Calculated results with some random noise added

approximate HSE06 gives an Al–Al defect pair (Al$_{Hf}$–Al$_{Hf}$) in ferroelectric orthorhombic hafnia (remark: the host may rearrange around Al_Hf–Al_Hf(0)) a binding energy of the complex (energy cost of separating the pair) for neutral defects of 1.51 eV.
approximate HSE06 gives an O–Li defect pair (O$_{N}$–Li$_{Ga}$) in wurtzite gallium(III) nitride a binding energy of the complex (energy cost of separating the pair) for neutral defects of 3.97 eV.